Read every value below as a machine-learned estimate of what the stated method would give, not as a calculation or measurement. Some random noise has been added.

The interface segregation energy that ML-predicted r2SCAN assigns to a single Mg atom replacing Si at the NbGe2 (CrSi2 type)/Si(001) interface (remark: an idealized interface) is -2.7 eV.
For the nearest-neighbour configuration of the H-on-O substitution and a single B interstitial in bixbyite In2O3 (remark: all defects neutral), we find the ML-predicted HSE06 pair binding energy to be -0.7 eV.
The ML-predicted HSE06 pairing energy (isolated neutral defects minus neutral pair, positive if bound) for the nearest-neighbour configuration of one Be atom in place of a host Ge atom and substitutional Sb on the Si site in SiGe, ordered as zinc blende (the real alloy is random) is 1.77 eV.
We consider one vanadium atom in an interstitial position immediately neighbouring substitutional Br on the Te site in ZnTe, for which the ML-predicted HSE06 binding energy (cost of moving the two defects far apart, all species neutral) is 0.31 eV.
ML-predicted r2SCAN+rVV10 impurity-modified work of separation for the Ag(111)/rhombohedral perovskite-type LaAlO3(10-14) boundary decorated with 0.82 ML of B (remark: this method failed a lab check: a work of adhesion's change between two substrates): 1.1 J/m².
In this work, the film-substrate work of separation (including relaxation, with the impurity remaining on the surface where it is more stable) for an overlayer of Cr(110) on ZrN(110) (rock salt structure) with a sheet density of 1.1e15 S atoms per cm² at the buried interface (remark: this method has passed no lab check, and failed one on pairs that react) at the ML-predicted r2SCAN+rVV10 level is 1.77 J/m².
In the case of substitutional Te on the Ge site at the interface between Ru2Si and Ge(110) (remark: an idealized interface), the segregation energy from ML-predicted r2SCAN is about -2.3 eV.
With the ML-predicted HSE06 functional, the neutral complex binding energy for SiGe (F-43m) containing substitutional W on the Si site and the Cd_Ge substitutional defect as nearest neighbours works out to 0.06 eV.
In the case of the nearest-neighbour configuration of substitutional Zr on the Ce site and Cl at a site normally held by O in CeO2 (remark: all defects neutral), the defect-pair binding energy from ML-predicted HSE06 is 1.5 eV.
ML-predicted r2SCAN interfacial segregation energy for the Cr/Si(001) heterointerface hosting interstitial Cr (remark: an idealized interface): -2.04 eV.
We report the ML-predicted HSE06 pair binding energy for the 1NN complex of a single Na atom replacing Hf with one Cr atom in an interstitial position in monoclinic HfO2 (remark: all defects neutral) as 7.1 eV.
The entry for NiAl(110) on rock salt-type HfN(001) with 2.2e14 atoms/cm² of N trapped beneath the film (remark: not checked against measurements) records the ML-predicted r2SCAN work of separation (relaxed, with the impurity staying on whichever surface gives the lower energy) as 2.1 J/m².
For a system consisting of the Zr-on-In substitution immediately neighbouring one Ru atom in place of a host In atom in InP (F-43m), the ML-predicted HSE06 complex binding energy (sum of the two neutral formation energies minus that of the neutral pair) is 0.2 eV.
The ML-predicted HSE06 number for the binding energy (separated minus paired, all defects neutral) of the Y vacancy next to one S atom in an interstitial position in Y2O3 (Ia-3) is about 5.8 eV.
